Estimated by a model fitted to DFT

monoclinic ZrO2, O interstitial beside Sn substituting for Zr | estimated HSE06 | binding energy (positive if they attract) (between neutral defects): -0.01 eV
monoclinic HfO2, interstitial N paired with the O monovacancy at nearest-neighbour distance | surrogate HSE06 | binding energy (positive if they attract) (v_O(0) + N_i(-3) → v_O–N_i(-3)): 1.01 eV
4H-SiC in P63mc, As_C-F_i pair | surrogate HSE06 | complex binding energy for total charge 0: 0.64 eV